Learned estimates of DFT results for possibly hypothetical materials (not first-principles results).

compound  space group  system  functional  remark  result
monoclinic Ca₃Bi₄S₈  No. 12  -  ML-r2SCAN  -  free-carrier plasma frequency 2.6 eV
orthorhombic LiFeF₄  No. 63  -  ML-r2SCAN+U and HSE06  -  static dielectric constant κ 8
tetragonal AgCu₃O₄  No. 84  Ag antisite on the O site  ML-r2SCAN with HSE06 band edges  further charges may be stable  (0/−1) thermodynamic transition level above the valence band edge 1.2 eV
ScPt on GaN(10-10)  -  -  ML-r2SCAN with HSE06 band edges  this method failed a lab check  n-type barrier height 0.8 eV
glassy Nb-Ge-O (cation ratio Nb:Ge = 85:15)  -  -  ML-r2SCAN+rVV10  a learned potential made the glass  tensile modulus 62 GPa
tetragonal AuIr₂F₁₁  No. 140  -  ML-r2SCAN  -  effective mass of a hole (m*_h) 8 m_e
AuAl₂(111)–ML PdSe₂ interface  -  -  ML-r2SCAN+rVV10  -  unrelaxed separation energy per unit area 2.1 J/m^2
Hg2InCl  Cmcm  -  ML-HSE06  -  predicted band gap E_g 0.0 eV
monoclinic Ac₂VO₂Cl₄  No. 12  -  ML-r2SCAN+rVV10 and HSE06  -  electronic contribution to the dielectric constant 3.6
orthorhombic HfSc₃GaPbSe₉  No. 42  -  ML-r2SCAN  -  effective mass of a hole (m*_h) 0.8 m_e
tetragonal La₂CuC₂  No. 139  -  ML-r2SCAN  -  plasma energy ħω_p (r2SCAN) 3.8 eV
amorphous Sr54Si38Mg8 oxide  -  -  ML-r2SCAN  a learned potential made the glass  predicted electronic band gap taking tail states into account 4.1 eV
Pnnm RuAs2(010) on Fm-3m BaTe(100), fit 2  -  -  ML-r2SCAN+rVV10 with HSE06 band edges  -  valence band offset E_v(RuAs₂) − E_v(BaTe) 0.1 eV
cubic Si(GeN₂)₂  No. 224  Ge–N antisite pair, charge: 0  ML-r2SCAN  -  total energy change on exchanging the positions of two nearby atoms 8.9 eV
rhombohedral NaLiBrI  No. 160  -  ML-HSE06  -  predicted band gap E_g 5.0 eV
tetragonal NaNbN₂  No. 122  -  ML-r2SCAN  -  average linear thermal expansion coefficient at 300 K 7 10⁻⁶/K
hexagonal Zr₆CuSn₂  No. 189  (101̄0) facet  ML-r2SCAN  -  surface energy γ 1.7 J/m^2
Y2RhSi3  P6/mmm  -  ML-r2SCAN  -  ΔE_f -1.0 eV per atom
glassy Se-Te-Ge (43 at.% Te and 3 at.% Ge, balance Se)  -  -  ML-r2SCAN+D3  a learned potential made the glass  predicted E_gap (excl. tail states) 1.1 eV
rhombohedral Ni₆Mo₂P₂O₁₇  No. 155  -  ML-r2SCAN+U+rVV10  -  ΔE_f -1.8 eV per atom
NiCoO3  R3  -  ML-r2SCAN+U  without LO-TO splitting  top zone-centre optical mode 642 cm⁻¹
triclinic Ni₂Tm₃Ru₂  No. 2  (111) facet  ML-RPBE  -  nitrogen adsorption energy calculated with the RPBE functional -1.2 eV
monoclinic BaCo(NO₄)₂  No. 12  -  ML-r2SCAN+U  -  shear modulus 20 GPa
trigonal BiCdSbO₆  No. 149  -  ML-r2SCANh  -  electronic contribution to the dielectric constant 4.4